Surrogate-model predictions for real and hypothetical materials (not first-principles results):

Task: estimate the ML-r2SCAN result for Sc and O on each other's sites in Y7ScV8O32 (I-4) (charge: 0).
Answer: site-exchange energy for two neighboring atoms 8.22 eV

Q: What does ML-RPBE give for a (001)-oriented surface of orthorhombic Pd$_{6}$ZnAl$_{5}$ (Immm, No. 71)?
A: The H adsorption energy (RPBE) is -0.06 eV.

Task: estimate the ML-r2SCAN+rVV10 with HSE06 band edges result for SrIn2O4 (100) covered by K2PtCl6 (100), coincidence cell 2.
Answer: E$_{v}$(K$_{2}$PtCl$_{6}$) - E$_{v}$(SrIn$_{2}$O$_{4}$) -0.72 eV

Task: estimate the ML-r2SCAN+rVV10 result for FeSi2Ir2SeS9 (P1).
Answer: bulk modulus 77 GPa

Task: estimate the ML-r2SCAN+rVV10 with HSE06 band edges result for PdS$_{2}$ monolayer on a NiSi$_{2}$(111) electrode (remark: this method failed a lab check).
Answer: n-type Schottky barrier height 0.69 eV

Task: estimate the ML-r2SCAN result for a neutral missing F atom in orthorhombic Li$_{2}$MgInF$_{7}$ (Imma, No. 74) (F-rich regime).
Answer: formation energy 5.31 eV

Q: What does ML-r2SCAN+rVV10 give for monoclinic Ti$_{2}$C$_{5}$ (C2/m, No. 12)?
A: The predicted E$_{gap}$ is 0.00 eV.

Q: What does ML-r2SCAN+rVV10 give for orthorhombic KTlPdBr$_{4}$ (Pmmm, No. 47)?
A: The hole effective mass m$_{p}$* is 1.94 m₀.

Task: estimate the ML-r2SCAN result for monoclinic LiEu$_{4}$Mo$_{14}$Cu$_{16}$Bi$_{4}$ (Cm, No. 8).
Answer: formation energy -0.02 eV atom⁻¹

Q: What does ML-r2SCAN+D4 give for the (3-2-12) surface of ScRhSe (R3)?
A: The ionization potential (IP) is 3.86 eV.

Q: What does ML-r2SCAN+rVV10 give for amorphous Zn48Ga30Mg22 oxide (remark: a learned potential made the glass)?
A: The ρ is 4.86 g/cm3.

Q: What does ML-r2SCAN give for trigonal Mg$_{2}$Ag$_{9}$Al$_{4}$ (P$\bar{3}$m1, No. 164)?
A: The predicted E$_{gap}$ is 0.00 eV.